CdSe [P-3m1, No. 164]
functional: ML-hybrid DFT (HSE06)
predicted band gap E_g: 1.4 eV

Li8HfSi6O18 [P3m1]
functional: ML-hybrid DFT (HSE06)
predicted band gap E_g: 6.4 eV

Bi6MgO7(PO4)2 [C2, No. 5]
functional: ML-hybrid DFT (HSE06)
predicted band gap E_g: 4.1 eV

K3Sc3PoSe5 [R3, No. 146]
functional: ML-hybrid DFT (HSE06)
predicted band gap E_g: 1.8 eV

Fr4OF2 [Cmmm]
functional: ML-DD-r2SCANH with spin-orbit coupling
predicted band gap E_g: 3.1 eV

AsPO5 [P2/c, No. 13]
functional: ML-hybrid DFT (HSE06)
predicted band gap E_g: 4.5 eV

BaCaCdCl6 [P21/c, No. 14]
functional: ML-hybrid DFT (HSE06)
predicted band gap E_g: 5.7 eV

Ti3S4 [C2/m, No. 12]
functional: ML-hybrid DFT (HSE06)
predicted band gap E_g: 0.0 eV

U3Cu4Ge4 [Immm, No. 71]
functional: ML-hybrid DFT (HSE06)
predicted band gap E_g: 0.0 eV

Pb2Ca2Co3FeO12 [Pm, No. 6]
functional: ML-hybrid DFT (HSE06)
predicted band gap E_g: 1.8 eV

Ca23Ni4VO32 [Cmmm, No. 65]
functional: ML-hybrid DFT (HSE06)
predicted band gap E_g: 1.8 eV

HfSi2Pd3Se3 [Pca21, No. 29]
functional: ML-hybrid DFT (HSE06)
predicted band gap E_g: 0.0 eV

Tc3Ag2C9Se2Cl3O15 [Imm2]
functional: an ML model of an optimally tuned hybrid with spin-orbit coupling
predicted band gap E_g: 3.7 eV

V5Al8 [Fmm2]
functional: ML-hybrid DFT (HSE06)
predicted band gap E_g: 0.0 eV

NH4Cl [R3m, No. 160]
functional: ML-hybrid DFT (HSE06)
predicted band gap E_g: 6.6 eV

SnZrO3 [R-3c]
functional: ML-hybrid DFT (HSE06)
predicted band gap E_g: 2.9 eV